Q: What does ML-r2SCAN+U give for the lithium chromium rhenium oxide Li₄CrReO₆ [P2₁]?
A: The negative ratio of transverse to axial strain is 0.245.

Q: What does ML-r2SCAN+rVV10 give for Mn₆As₂PCl₃ [C2/m]?
A: The energy of the next conduction band above the lowest one is 0.57 eV.

Task: estimate the ML-r²SCAN result for TeFeIr [P6₃/mmc].
Answer: mean acoustic wave velocity 2.21 km/s

Task: estimate the ML-r²SCAN result for Rb₂H₁₀C₁₂N₁₀O₁₅ [P2₁/c] (at 300 K).
Answer: four-phonon percentage of the total scattering rate of heat-carrying phonons 25.0